crystal	symmetry	theory	mean electron effective mass [m_e]
C15H18N2O2	#1	ML-r²SCAN+rVV10	6.3
MnLaTeO6	#15	ML-r²SCAN+U	4.8
Au2NiSiO4	#10	ML-r²SCAN+U	0.61
C11H20AuClN4O	#2	ML-r²SCAN+rVV10	4.3
Ru2MgBa3O9	#14	ML-r2SCAN	6.6
CaRb2H4	#139	ML-r2SCAN	0.74
Li3LuB2O6	#9	ML-r2SCAN	0.61
Sc4O7	#1	ML-r²SCAN+U	4.3
Si8H24F6N7NiNb	#2	ML-r²SCAN+rVV10	13.0
Fe2MoO6	Fddd	ML-r²SCAN+U	3.5
CsMoF7	P213	ML-r2SCAN	34
Fr2YbCl4	I4/mmm	ML-r²SCAN+rVV10	0.37